Output of a DFT surrogate for possibly hypothetical materials (not simulated directly)

When La₀.₅Bi₀.₅AlO₃/CaSn₀.₂₅Ti₀.₇₅O₃ on a (001) PbGeO₃ substrate is calculated with an ML model of a dielectric-dependent hybrid + spin-orbit coupling (remark: this method failed a lab check), the conduction band offset Ec(second layer) − Ec(first layer) is -0.45 eV. We ran ML-r2SCAN+U and HSE06 on magnesium indium molybdenum oxide (MgInMoO₄) (Imma) and found that its static dielectric constant is 8.9. We ran ML-DFT-r2SCAN on barium magnesium platinum phosphide (BaMgPt₂P₂) (Pmc2₁) and found that its plasma energy is 1.66 eV. We ran an ML model of a dielectric-dependent hybrid + spin-orbit coupling on NaNbO₃/Sr₀.₅Ca₀.₅HfO₃ on a (001) BaTiO₃ substrate (remark: this method failed a lab check) and found that its valence band offset Ev(first layer) − Ev(second layer) is 0.56 eV. When amorphous Zr₀.₆₅Hf₀.₃₅O₁.₀₄₂N₀.₆₃₉ is calculated with ML-r2SCAN with HSE06's shift (remark: a learned potential made the glass; this method failed a lab check), the estimated band gap energy by the Tauc method is 3.25 eV. We ran ML-r2SCAN+rVV10 on the InSe monolayer/Cr(110) interface and found that its work of separation without relaxation is 4.02 J m-2. We ran ML-DFT-r2SCAN on NbRh on AlGaSb2(001) and found that its interface energy is 0.33 J m-2. When Ta on AlGaSb2(110) is calculated with ML-DFT-r2SCAN, the interface energy is 0.78 J m-2.